A fitted model's guesses for known or invented materials (not first-principles results).

C16H17NO2 (space group P-1, triclinic) by ML-DFT (r2SCAN) -> r2SCAN high-frequency relative permittivity 2.90
Ba2FeNbO6 (barium iron niobate) (space group P-3m1, trigonal) by ML-r2SCAN+U and HSE06 -> high-frequency dielectric constant 4.81
CdSc2O4 (space group P4/mcc, tetragonal) by ML-hybrid DFT (HSE06) -> high-frequency dielectric constant 3.96
Ga4SnSb2Te (space group I-4, tetragonal) by ML-DFT (r2SCAN) -> r2SCAN high-frequency relative permittivity 16.3